{"formula": "Zr12In5Sn5Sb2", "sg": "Immm", "xc": "ML-DFT-r2SCAN", "free-carrier plasma energy without interband screening [eV]": 2.44}
{"formula": "SrPd₄Bi₂", "sg": "I4/mcm, no. 140", "xc": "ML-DFT-r2SCAN", "free-carrier plasma energy without interband screening [eV]": 4.21}
{"formula": "La₂Ir₄AlSi₃", "sg": "P4̄m2, no. 115", "xc": "ML-DFT-r2SCAN", "free-carrier plasma energy without interband screening [eV]": 3.77}
{"formula": "Zn5La2Te", "sg": "I4/mcm", "xc": "ML-DFT-r2SCAN", "free-carrier plasma energy without interband screening [eV]": 2.71}
{"formula": "La6AuIn2", "sg": "P-62m", "xc": "ML-DFT-r2SCAN", "free-carrier plasma energy without interband screening [eV]": 2.24}
{"formula": "La2YGa3Si3Rh6", "sg": "P-4", "xc": "ML-DFT-r2SCAN", "free-carrier plasma energy without interband screening [eV]": 3.14}
{"formula": "La₈Mn₂Ir₇", "sg": "P1̄, no. 2", "xc": "ML-DFT-r2SCAN", "free-carrier plasma energy without interband screening [eV]": 1.91}
{"formula": "IrZn₂", "sg": "Cmcm, no. 63", "xc": "ML-DFT-r2SCAN", "free-carrier plasma energy without interband screening [eV]": 5.24}
{"formula": "CuTi₅Te₁₀", "sg": "Cm, no. 8", "xc": "ML-DFT-r2SCAN", "free-carrier plasma energy without interband screening [eV]": 1.93}
{"formula": "Ta3GeN4", "sg": "Pm", "xc": "ML-DFT-r2SCAN", "free-carrier plasma energy without interband screening [eV]": 3.79}
{"formula": "Nb₅Rh₄Au", "sg": "P4/mmm, no. 123", "xc": "ML-DFT-r2SCAN", "free-carrier plasma energy without interband screening [eV]": 6.21}
{"formula": "Ta3Cr2Rh", "sg": "P4/mmm", "xc": "ML-DFT-r2SCAN", "free-carrier plasma energy without interband screening [eV]": 3.90}